Surrogate-model predictions

We ran ML-predicted r2SCAN+rVV10 on Pd₃S (110) [Cmcm]/BaSe (100) [Fm-3m] (remark: this method failed a lab check: work of separation) and found that its work of separation (WoS) is 1.33 J m-2.
When B (10-11) [R-3m]/Li₂Se (111) [Fm-3m] is calculated with ML-predicted r2SCAN+rVV10, the work of separation (WoS) is 1.07 J m-2.
When Ni₃C (10-14) [R-3c]/ZrMo₂O₈ (001) [C2/c] is calculated with ML-predicted r2SCAN+rVV10 (remark: this method failed a lab check: work of separation), the work of separation (WoS) is 1.66 J m-2.
When Sc (0001)/Al-ended AlB₂ (0001) (aluminium diboride structure) is calculated with ML-predicted r2SCAN+rVV10 (remark: this method has passed no lab check, and failed one on pairs that react), the interfacial cleavage energy is 3.15 J m-2.